Estimates for ideal, clean interfaces

1. P4/mmm MnPt (101)/Pm-3m VIr3 (111) interface: surrogate r2SCAN+rVV10 interfacial work of separation 4.87 J m-2
2. P63/mmc Sc2O2S (0001)/6H SiC (0001)A interface: surrogate r2SCAN+rVV10 interfacial work of separation 3.9 J m-2
3. I4/m Ti5Se4 (100)/P-3m1 La2O2S (0001) interface: surrogate r2SCAN+rVV10 (remark: this method failed a lab check: work of separation) interfacial work of separation 0.72 J m-2
4. R3m NiS (10-11)/I41/amd HfSiO4 (110) interface: surrogate r2SCAN+rVV10 (remark: this method failed a lab check: work of separation) interfacial work of separation 0.95 J m-2
5. Im-3m Nb (111)/C2/m Ni3Sn4 (20-1) interface: surrogate r2SCAN+rVV10 interfacial work of separation 3.56 J m-2
6. P4/mmm MnIr (112)/P63/mmc La (0001) interface: surrogate r2SCAN+rVV10 interfacial work of separation 3.36 J m-2
7. Pm-3n Mo3Si (111)/R-3m SrNiF6 (11-20) interface: surrogate r2SCAN+rVV10 (remark: this method failed a lab check: work of separation) interfacial work of separation 3.79 J m-2
8. Mo5Si3 (101) (W5Si3 type)/Nb (110) interface: surrogate r2SCAN+rVV10 (remark: this method has passed no lab check, and failed one on pairs that react) interfacial work of separation 4.46 J m-2
9. Pnma CaZrO3 (100)/Fm-3m Li3Sb (110) interface: surrogate r2SCAN+rVV10 interfacial work of separation 1.06 J m-2
10. Pm-3m CuAu3 (111)/P63/mmc MoS2 (0001) interface: surrogate r2SCAN+rVV10 (remark: this method failed a lab check: work of separation) interfacial work of separation 0.6 J m-2
11. P42/mnm GeO2 (100)/I-42d AgGaSe2 (110) interface: surrogate r2SCAN+rVV10 interfacial work of separation 0.41 J m-2
12. R-3m CuCrO2 (1-102)/F-43m CdS (100) interface: surrogate r2SCAN+rVV10 interfacial work of separation 0.79 J m-2
13. Fm-3m Al(110) on Fd-3m MgAl2O4(100): surrogate r2SCAN+rVV10 (remark: this method failed a lab check: work of separation) interfacial work of separation 1.9 J m-2
14. LaScO3 (001) (orthorhombic perovskite type)/Sr (111) interface: surrogate r2SCAN+rVV10 (remark: this method failed a lab check: a work of adhesion's change between two substrates) interfacial work of separation 0.8 J m-2
15. I4/mmm TiGa3 (112)/P63mc Ru7B3 (10-10) interface: surrogate r2SCAN+rVV10 interfacial work of separation 3.94 J m-2
16. Pm-3m ScPd3 (110)/Fm-3m La (111) interface: surrogate r2SCAN+rVV10 interfacial work of separation 3.62 J m-2